Output of a DFT surrogate for real and hypothetical materials:

Formula	Symmetry	Method	Plasma frequency along the direction where it is lowest [eV]
Ba3Ni8Sn	P3m1	ML-r²SCAN	1.23
hexagonal Zr6RhTe2	No. 189	ML-r²SCAN	1.69
Zr24Ta2N7O11	P3m1	ML-r²SCAN	1.61
tetragonal Sc4BIn3	No. 123	ML-r²SCAN	2.09